Machine-learning estimates, not calculations

compound & theory & remark & work per unit area to separate the interface into two free surfaces [J/m^2] \\
\hline
YH$_2$(111) grown on Ba$_2$ZrO$_4$(110) & ML-r2SCAN+rVV10 & this method failed a lab check: work of separation & 0.88 \\
Te$_2$SO$_7$(010) grown on TaVO$_5$(100) & ML-r2SCAN+rVV10 & - & 0.12 \\